| Crystal | Theory | Remark | Conduction band offset E_c(β-Al1.25Ga0.75O3) − E_c(β-Al0.75In0.25GaO3) [eV] |
|---|---|---|---|
| interface of β-AlxIn1−xGaO3 (x = 0.75) with β-(AlxGa1−x)2O3 (x = 0.625) (substrate: β-Al0.75Ga1.25O3(001)) | an ML model of a dielectric-dependent hybrid with spin–orbit coupling | this method failed a lab check | 0.75 |